amorphous Zr67Ti18La15 oxide by ML-r2SCAN with HSE06's shift (remark: a learned potential made the glass; this method failed a lab check) → predicted Tauc gap 4.53 eV
I4/mmm Ba3In2O6(001) on Fm-3m CdF2(110), fit 2 by ML-r2SCAN+rVV10 with HSE06 band edges → valence offset (film less substrate) 2.98 eV
LaSI (P2₁) by ML-HSE06 → predicted band gap 3.43 eV
AgCu2SbS4 (I-42m), W on Sb's site by ML-HSE06 (remark: further charges may be stable) → transition level above valence band (+1/0) 0.71 eV